# Approximate values from a learned model for real and hypothetical materials (not first-principles results)

| formula | symmetry | system | method | E_form [eV] |
|---|---|---|---|---|
| SrLaAlSe2S2 | P1 | neutral S vacancy, S-rich | ML-r2SCAN+rVV10 | 4.0 |
| ThHfN₂ | R3̄m, no. 166 | neutral V_N, N-rich conditions | ML-DFT (r2SCAN) | 4.2 |
| C₄H₇NO₄ | P2₁, no. 4 | neutral V_N, N-rich conditions | ML-DFT (r2SCAN) | 3.0 |
| La4CoO8 | C2/c | neutral O vacancy, O-rich | ML-DFT (r2SCAN) | 2.0 |
| Ga3Fe9Co2IrRh | Pm | neutral Ir vacancy, Ir-rich | ML-DFT (r2SCAN) | 1.7 |
| BaMg₂O₃ | Cmc2₁, no. 36 | neutral V_O, O-rich conditions | ML-DFT (r2SCAN) | 6.5 |
| ordered Cd₀.₅Zn₀.₅Se | I4̄2d, no. 122 | neutral V_Se, Se-rich conditions | ML-r2SCAN+rVV10 | 3.2 |
| La₃Si₅ | Cmcm, no. 63 | neutral V_La, La-rich conditions | ML-DFT (r2SCAN) | 3.1 |
| Gd₂GeWO₈ | I4̄, no. 82 | neutral V_O, O-rich conditions | ML-DFT (r2SCAN) | 4.1 |
| B₆MoO₁₂ | R3̄, no. 148 | neutral V_Mo, Mo-rich conditions | ML-DFT (r2SCAN) | 14.0 |
| CaVO₄ | P1̄, no. 2 | neutral Va_O, O-rich conditions | ML-DFT (r2SCAN) | 0.8 |
| La3Ni3Zn | Cmcm | neutral La vacancy, La-rich | ML-DFT (r2SCAN) | 2.1 |
| ordered Mg₀.₅Hg₀.₅Se | I4̄2d, no. 122 | neutral V_Se, Se-rich conditions | ML-r2SCAN+rVV10 | 2.3 |
| C₁₄H₂₈CoNa₂O₂₀ | P1̄, no. 2 | neutral V_O, O-rich conditions | ML-DFT (r2SCAN) | 2.9 |
| Mn₉Co₇ | Pmn2₁, no. 31 | neutral V_Co, Co-rich conditions | ML-DFT (r2SCAN) | 1.7 |
| In₂Cd₅Se₈ | I4̄m2, no. 119 | neutral V_Se, Se-rich conditions | ML-r2SCAN+rVV10 | 2.3 |